Values estimated by a neural network for possibly hypothetical materials (not simulated directly):

With ML-DD-RSH-CAM, we obtain for a N-for-S substitution (N_S) in Mg3Se2S (space group Cc) (remark: further charges may be stable) a transition level above valence band (0/-1) of 1.53 eV. Calculations on a Se monovacancy (V_Se) in HoAgSe2 (space group P212121) with ML-r2SCAN with HSE06 band edges (remark: further charges may be stable; 4f levels left out) yield a transition level above valence band (0/-1) of 1.89 eV. With ML-DD-RSH-CAM, we obtain for a N monovacancy (V_N) in C10H8N2Se (space group P-1) (remark: further charges may be stable) a transition level above valence band (0/-1) of 3.22 eV. With ML-HSE06 hybrid DFT, we obtain for a S monovacancy (V_S) in SrBi2Te2PbS4 (space group P-6) (remark: further charges may be stable) a transition level above valence band (0/-1) of 0.99 eV. Calculations on an Ag-for-Zn substitution (Ag_Zn) in MgZnSn2As4 (space group I-4) with ML-HSE06 hybrid DFT (remark: further charges may be stable) yield a transition level above valence band (0/-1) of 0.09 eV. With ML-HSE06 hybrid DFT, we obtain for a Sn-for-As substitution (Sn_As) in In3GaAs4 (space group P-43m) (remark: further charges may be stable) a transition level above valence band (0/-1) of 0.20 eV. With ML-HSE06 hybrid DFT, we obtain for Si vacancy in ZnHgSi2P4 (space group I-4) (remark: further charges may be stable) a transition level above valence band (0/-1) of 1.61 eV. Calculations on an O monovacancy (V_O) in Sr2PdHfO6 (space group Fm-3m) with ML-HSE06 hybrid DFT (remark: further charges may be stable) yield a transition level above valence band (0/-1) of 2.58 eV. With ML-DD-RSH-CAM, we obtain for a Eu-for-Y substitution (Eu_Y) in Y2ZnS4 (space group Pnma) (remark: further charges may be stable) a transition level above valence band (0/-1) of 1.94 eV. Calculations on a Zn-for-Ca substitution (Zn_Ca) in Ca2BiTaO6 (space group R3) with ML-r2SCAN with HSE06 band edges (remark: further charges may be stable) yield a transition level above valence band (0/-1) of 3.62 eV. Calculations on a Ni-for-In substitution (Ni_In) in InGa3O6 (space group P-1) with ML-HSE06 hybrid DFT (remark: further charges may be stable) yield a transition level above valence band (0/-1) of 1.50 eV. With ML-HSE06 hybrid DFT, we obtain for Cu vacancy in LiCuCdSiSe4 (space group I-4) (remark: further charges may be stable) a transition level above valence band (0/-1) of 0.15 eV. With ML-r2SCAN with HSE06 band edges, we obtain for Ru on O's site in AlNbO4 (space group C2/m) (remark: further charges may be stable) a transition level above valence band (0/-1) of 3.61 eV. Calculations on Li on Sr's site in Sr6Y3ScP8 (space group P3) with ML-HSE06 hybrid DFT (remark: further charges may be stable) yield a transition level above valence band (0/-1) of 0.03 eV. Calculations on a Cr-for-Mg substitution (Cr_Mg) in RaMg5As4 (space group P-3m1) with ML-HSE06 hybrid DFT (remark: further charges may be stable) yield a transition level above valence band (0/-1) of 0.79 eV. With ML-r2SCAN with HSE06 band edges, we obtain for the O self-interstitial (O_i) in BaSrB4S4O4 (space group C2/c) (remark: further charges may be stable) a transition level above valence band (0/-1) of 2.05 eV. With ML-r2SCAN with HSE06 band edges, we obtain for a Li-for-Ca substitution (Li_Ca) in CaSc2S4 (space group Pnma) (remark: further charges may be stable) a transition level above valence band (0/-1) of 0.05 eV. With ML-r2SCAN+rVV10 with HSE06 band edges, we obtain for N on S's site in Y6CrSi2S14 (space group P1) (remark: further charges may be stable) a transition level above valence band (0/-1) of 0.61 eV. Calculations on a K-for-Ba substitution (K_Ba) in LiBaAlBi2 (space group I-4m2) with ML-DD-RSH-CAM (remark: further charges may be stable) yield a transition level above valence band (0/-1) of 0.00 eV. With ML-r2SCAN+rVV10 with HSE06 band edges, we obtain for a N-for-Te substitution (N_Te) in MgZnTe2 (space group I-42d) (remark: further charges may be stable) a transition level above valence band (0/-1) of 0.18 eV. Calculations on an As-on-Ga antisite defect (As_Ga) in AlInGaAs3 (space group Cm) with ML-r2SCAN with HSE06 band edges (remark: further charges may be stable) yield a transition level above valence band (0/-1) of 1.54 eV. With ML-HSE06 hybrid DFT, we obtain for an O-for-Se substitution (O_Se) in Ga2SeS (space group C2) (remark: further charges may be stable) a transition level above valence band (0/-1) of 2.04 eV. Calculations on a Mg-on-Cs antisite defect (Mg_Cs) in CsMgP3O9 (space group P-6c2) with ML-HSE06 hybrid DFT (remark: further charges may be stable) yield a transition level above valence band (0/-1) of 5.94 eV. Calculations on a Sb-for-Te substitution (Sb_Te) in cadmium telluride (CdTe) (space group P63mc) with ML-r2SCAN+rVV10 with HSE06 band edges (remark: further charges may be stable) yield a transition level above valence band (0/-1) of 0.38 eV.